Surrogate-model predictions

Crystal & Functional & Remark & Result \\
\hline
interface between Ce(001) and LaGaO$_{3}$(100) & estimated r2SCAN+rVV10 & this method failed a lab check: a work of adhesion's change between two substrates & separation work 2.65 J m-2 \\
β-W(111) on a Co$_{2}$B(110) substrate & estimated r2SCAN+rVV10 & - & ideal work of separation (W$_{sep}$) 6.45 J m-2 \\
WB(001) on a CoSi$_{2}$(111) substrate & estimated r2SCAN+rVV10 & - & ideal work of separation (W$_{sep}$) 3.51 J m-2 \\
PrAlO$_{3}$(01-12) on an As$_{2}$Te$_{3}$(001) substrate & estimated r2SCAN+rVV10 & - & ideal work of separation (W$_{sep}$) 0.71 J m-2 \\